Crystal	Symmetry	Method	Result
potassium platinum phosphide KPtP	Pnma, No. 62	ML-r2SCAN meta-GGA	ε_∞ (r2SCAN) 10
SrZnSi2P4	C2/m, No. 12	ML-r2SCANh	optical dielectric constant 9
sodium lithium cerium sulfide Na2LiCe3S6	P21, No. 4	ML-HSE06 hybrid DFT	optical dielectric constant 4.8
Ba3In2O5F2	I4/mmm, No. 139	ML-r2SCAN and r2SCAN+rVV10	optical dielectric constant 3.6
lanthanum titanium tantalum oxide LaTiTaO6	R3m, No. 160	ML-HSE06, on the structure from r2SCAN+U	optical dielectric constant 4.7
Ra2YRuO6	Fm-3m	ML-r2SCAN and HSE06	optical dielectric constant 5.1
SrMnSeO6	P312, No. 149	ML-HSE06 hybrid DFT	optical dielectric constant 3.9
LiDyMo2O8	P2/c	ML-HSE06 hybrid DFT	optical dielectric constant 3.9
calcium zinc tungsten nitride CaZnW2N4	P-3m1, No. 164	ML-r2SCAN meta-GGA	optical dielectric constant 12
K4TlSn3F11	I-42d	ML-HSE06 hybrid DFT	optical dielectric constant 2.6
Tl14Ga21Sb15Te15As10	P-1, No. 2	ML-r2SCAN meta-GGA	ε_∞ (r2SCAN) 14
Ca2CdN2	I4/mmm	ML-HSE06 hybrid DFT	optical dielectric constant 6.0
beryllium cadmium telluride BeCdTe2	R3m, No. 160	ML-HSEsol	optical dielectric constant 7.1
Cs3TaSb8	C2	ML-HSE06 hybrid DFT	optical dielectric constant 7.5
Ca2GaPO6	Fm-3m, No. 225	ML-r2SCAN meta-GGA	optical dielectric constant 3.6
rubidium selenide Rb2Se2	P-62m, No. 189	ML-HSE06 hybrid DFT	optical dielectric constant 3.2
CuPd2(VO4)2	P-1, No. 2	ML-HSE06 hybrid DFT	optical dielectric constant 5.1
barium titanium oxide Ba2TiO4	I4/mmm, No. 139	ML-r2SCAN meta-GGA	optical dielectric constant 4.8
Be3Zn10Hg2Te12S3	I-42m, No. 121	ML-r2SCAN and r2SCAN+rVV10	optical dielectric constant 7.8
CsUH2Cl8	P-1, No. 2	ML-r2SCAN meta-GGA	ε_∞ (r2SCAN) 2.8
thallium zinc tin oxide Tl4ZnSnO5	P-1, No. 2	ML-r2SCAN and r2SCAN+rVV10	optical dielectric constant 6.4
CdCoO3	P-1	ML-r2SCAN+U and HSE06	optical dielectric constant 6.8
Sr6SiHg2As4O20	P-1	ML-r2SCAN meta-GGA	optical dielectric constant 3.3
Ba2AuScO6	Fm-3m	ML-HSE06 hybrid DFT	optical dielectric constant 5.3
Li2Ca2MgSiN4	C2/m, No. 12	ML-r2SCAN and HSE06	optical dielectric constant 4.6
CuB3PN5	P-421m, No. 113	ML-r2SCAN meta-GGA	ε_∞ (r2SCAN) 5.3
NaMgV4O6	P-1	ML-r2SCAN meta-GGA	ε_∞ (r2SCAN) 7.5
Pb7Sb8S19	C2/c, No. 15	ML-r2SCAN and r2SCAN+rVV10	optical dielectric constant 10
Dy6UO12	R-3	ML-r2SCAN meta-GGA	optical dielectric constant 4.2
BaSrGaTaO6	F-43m, No. 216	ML-PBE0	optical dielectric constant 4.1
zinc-blende AgBr	-	ML-HSE06 hybrid DFT	optical dielectric constant 3.7
K4SnSe4	Pnma	ML-HSEsol	optical dielectric constant 3.7